Surrogate-model predictions

full-Heusler Co2MnGe(110)/orthorhombic perovskite SrNbO3(100) interface by estimated r2SCAN+rVV10 => work of separation 2.73 J/m^2